Estimated by a model fitted to DFT

formula; functional; remark; work per unit area to separate the interface into two free surfaces [J/m^2]
VN(100) [Fm-3m] deposited on Pb2ZrTiO6(110) [I4mm] [perovskite (100)]; ML-estimated r2SCAN+rVV10; this method failed a lab check: work of separation; 2.42
Ru4Si3(001) [Pnma] deposited on InSe(0001) [P63/mmc]; ML-estimated r2SCAN+rVV10; this method failed a lab check: work of separation; 0.76